# Estimates from a network trained on simulations (not simulated directly)

- Ba2O7Ta2 (space group P-1), T = 300 K: ML-r²SCAN isotopically pure lattice thermal conductivity 1.50 W/(m K)
- AgAlS5Tm2 (space group I-42d): ML-HSE06 with spin-orbit coupling where it matters, averaged at 300 K, over all directions mean hole mass in HSE06 1.15 mₑ
- V-terminated aluminium diboride-structured VB2(0001) with a Ni(111) overlayer: ML-r2SCAN+rVV10 (remark: this method failed a lab check) work of separation 5.49 J/m²
- Sr0.5Ca0.5SnO3/KTaO3 interface, (001) orientation, at the in-plane lattice constant of Ba0.5Ca0.5Hf0.5Ti0.5O3: an ML model of a dielectric-dependent hybrid + SOC (remark: this method failed a lab check) hole barrier from the first layer into the second -0.58 eV